ML estimates for materials that may not exist (not simulated directly)

ML-r²SCAN run on MgTa2Sn3 (No. 38) finished: D(EF) = 0.391 per eV per atom